Estimated by a model fitted to DFT

* cubic diamond (C), nearest-neighbor Cuᵢ–Naᵢ pair: surrogate HSE06 hybrid DFT binding energy Eb for Fermi level at the valence band maximum (positive if bound) -0.7 eV
* wurtzite GaN, nearest-neighbor Al_Ga–Coᵢ pair: ML-HSE06 hybrid DFT binding energy Eb for Fermi level in the middle of the gap (positive if bound) 0 eV
* anatase TiO₂, nearest-neighbor Br_O–V_Ti pair: surrogate HSE06 hybrid DFT binding energy Eb for neutral pair from neutral constituents (positive if bound) 3.17 eV
* rutile SnO₂ in P4₂/mnm, nearest-neighbor Ca_Sn–Clᵢ pair: ML-HSE06 hybrid DFT binding energy Eb for Ca_Sn′ + Clᵢ• -> (Ca_Sn–Clᵢ)× (positive if bound) 1.71 eV
* 4H-SiC in P63mc, vanadium (V, which isn't a vacancy) on Si's site next to interstitial Co: ML-predicted HSE06 hybrid DFT binding energy Eb for vanadium_Si× + Coᵢ• -> (vanadium_Si–Coᵢ)• (positive if bound) 0.77 eV
* alpha-Al2O3 in R-3c, Ca on Al's site next to Re on Al's site: ML-predicted HSE06 hybrid DFT binding energy Eb for Ca_Al′ + Re_Al× -> (Ca_Al–Re_Al)′ (positive if bound) 0.2 eV
* monoclinic ZrO₂ in P2₁/c, nearest-neighbor As_O–Ba_Zr pair: ML-HSE06 hybrid DFT binding energy Eb for As_O••••• + Ba_Zr′′ -> (As_O–Ba_Zr)••• (positive if bound) 3.49 eV
* InGaZnO₄ in P2/m, nearest-neighbor P_Zn–Si_O pair, ordered alloy structure: ML-estimated HSE06 hybrid DFT binding energy Eb for P_Zn••• + Si_O•• -> (P_Zn–Si_O)••••• (positive if bound) -0.61 eV
* monoclinic HfO₂, nearest-neighbor Y_Hf–Oᵢ pair: ML-predicted HSE06 hybrid DFT binding energy Eb for Y_Hf× + Oᵢ•• -> (Y_Hf–Oᵢ)•• (positive if bound) 0.72 eV
* 2H-MoS₂, nearest-neighbor N_S–Fᵢ pair: surrogate HSE06 hybrid DFT binding energy Eb for neutral pair from neutral constituents (positive if bound) 0.29 eV
* zinc-blende InP, nearest-neighbor Al_In–Si_In pair: ML-HSE06 hybrid DFT binding energy Eb for neutral pair from neutral constituents (positive if bound) -0.06 eV
* monoclinic Ga₂O₃, nearest-neighbor Mo_Ga–Y_Ga pair: ML-estimated HSE06 hybrid DFT binding energy Eb for neutral pair from neutral constituents (positive if bound) 0.07 eV
* wurtzite AlN in P6₃mc, nearest-neighbor Be_Al–Sn_Al pair: ML-estimated HSE06 hybrid DFT binding energy Eb for Be_Al′ + Sn_Al• -> (Be_Al–Sn_Al)× (positive if bound) 0.7 eV
* rutile GeO₂, nearest-neighbor V_O–Clᵢ pair: ML-predicted HSE06 hybrid DFT binding energy Eb for neutral pair from neutral constituents (positive if bound) 2.27 eV
* α-quartz SiO₂ in P3₂21, nearest-neighbor Be_Si–Liᵢ pair: ML-predicted HSE06 hybrid DFT binding energy Eb for neutral pair from neutral constituents (positive if bound) 7.25 eV
* zircon-type ZrSiO₄, nearest-neighbor P_Zr–Ta_Zr pair: ML-HSE06 hybrid DFT binding energy Eb for Fermi level in the middle of the gap (positive if bound) 0.01 eV
* HfZrO₄ in Pc, nearest-neighbor B_Zr–Ti_Zr pair, ordered alloy structure: surrogate HSE06 hybrid DFT binding energy Eb for B_Zr′ + Ti_Zr× -> (B_Zr–Ti_Zr)′ (positive if bound) 0.33 eV
* cubic CaF₂, nearest-neighbor Beᵢ–Hᵢ pair: ML-predicted HSE06 hybrid DFT binding energy Eb for neutral pair from neutral constituents (positive if bound) 1.88 eV
* sinoite (Si₂N₂O), nearest-neighbor Mg_Si–Nᵢ pair: ML-predicted HSE06 hybrid DFT binding energy Eb for Mg_Si′ + Nᵢ× -> (Mg_Si–Nᵢ)′ (positive if bound) 1.88 eV
* cubic Sc2O3 in Ia-3, I on O's site next to Zn on Sc's site: surrogate HSE06 hybrid DFT binding energy Eb for I_O••• + Zn_Sc• -> (I_O–Zn_Sc)•••• (positive if bound) 1.38 eV
* α-BeO, nearest-neighbor Ca_Be–Cuᵢ pair: ML-predicted HSE06 hybrid DFT binding energy Eb for Fermi level at the valence band maximum (positive if bound) -0.24 eV
* zinc-blende ZnSe in F4̄3m, nearest-neighbor In_Zn–Mnᵢ pair: ML-estimated HSE06 hybrid DFT binding energy Eb for neutral pair from neutral constituents (positive if bound) 0.57 eV
* Ge-I, nearest-neighbor Sn_Ge–Coᵢ pair: ML-estimated HSE06 hybrid DFT binding energy Eb for Sn_Ge× + Coᵢ• -> (Sn_Ge–Coᵢ)• (positive if bound) -0.02 eV
* h-BN in P63/mmc, Na on B's site next to a vacancy of B: estimated HSE06 hybrid DFT binding energy Eb for Na_B′ + V_B′ -> (Na_B–V_B)′′ (positive if bound) 2.97 eV
* cubic GaSb, nearest-neighbor V_Sb–Feᵢ pair: estimated HSE06 hybrid DFT binding energy Eb for V_Sb′ + Feᵢ× -> (V_Sb–Feᵢ)′ (positive if bound) 1.1 eV
* fluorite CeO$_{2}$, defect pair of Fe substituting for Ce and a missing O atom: ML-HSE06 hybrid DFT binding energy Eb for Fe_Ce′′ + V_O• -> (Fe_Ce–V_O)′ (positive if bound) 1.11 eV
* zircon-type HfSiO₄, nearest-neighbor Al_Hf–W_Si pair: surrogate HSE06 hybrid DFT binding energy Eb for Al_Hf′ + W_Si′′ -> (Al_Hf–W_Si)′′′ (positive if bound) -0.16 eV
* β-Si₃N₄ in P6₃/m, nearest-neighbor Te_N–Mnᵢ pair: ML-HSE06 hybrid DFT binding energy Eb for neutral pair from neutral constituents (positive if bound) 1.3 eV
* diamond cubic Si, nearest-neighbor Sr_Si–Kᵢ pair: ML-predicted HSE06 hybrid DFT binding energy Eb for Sr_Si′ + Kᵢ• -> (Sr_Si–Kᵢ)× (positive if bound) 0.86 eV